Neural-network predictions

V$_{3}$Hf$_{2}$Ca (P4/mmm); ML-r2SCAN; position of the lowest plasmon resonance 13.9 eV
Pt$_{3}$Ba (R$\bar{3}$m); ML-r2SCAN; position of the lowest plasmon resonance 12.7 eV
VAl$_{3}$Ta$_{3}$Zr (P312); ML-r2SCAN; position of the lowest plasmon resonance 18.8 eV
Mg6Ag5Ga (Pbcn); ML-r2SCAN; position of the lowest plasmon resonance 9.2 eV
Sr8FeSn2P (P2/c); ML-r2SCAN; position of the lowest plasmon resonance 9.9 eV
NbWNTe$_{2}$ (P3m1); ML-r²SCAN+rVV10; position of the lowest plasmon resonance 18.4 eV
Au$_{3}$InSr$_{2}$Sb$_{4}$ (P$\bar{4}$m2); ML-r²SCAN+rVV10; position of the lowest plasmon resonance 12.0 eV
BiFe$_{2}$ (I4/mmm); ML-r²SCAN+rVV10; position of the lowest plasmon resonance 16.0 eV
Al$_{2}$ZnPd$_{2}$ (P4/mbm); ML-r2SCAN; position of the lowest plasmon resonance 15.7 eV
Ag$_{5}$Rh (C2/m); ML-r2SCAN; position of the lowest plasmon resonance 9.6 eV
La4SiSb2Se (P2/m); ML-r²SCAN+rVV10; position of the lowest plasmon resonance 12.2 eV
Hf$_{3}$Ce$_{21}$Si$_{32}$ (P4); ML-r2SCAN; position of the lowest plasmon resonance 15.2 eV
Zn$_{4}$Co$_{5}$Y$_{2}$ (Fmmm); ML-r2SCAN; position of the lowest plasmon resonance 13.1 eV
Pt$_{4}$CuMg$_{2}$La (R$\bar{3}$m); ML-r2SCAN; position of the lowest plasmon resonance 12.0 eV
Sn$_{3}$Zn$_{5}$Sc (Imma); ML-r2SCAN; position of the lowest plasmon resonance 13.2 eV
PdCu$_{8}$Ga$_{4}$Mg (I4mm); ML-r2SCAN; position of the lowest plasmon resonance 14.2 eV